Values estimated by a neural network for known or invented materials.

According to ML-r2SCAN+D4, Nd$_{2}$HPO$_{2}$ (Cmcm) (remark: 4f levels left out) has an estimated least direct gap of 1.30 eV.

At the ML-r2SCAN+rVV10 level, Rb$_{2}$InAsS (Pbcm) shows an estimated least direct gap of 1.37 eV.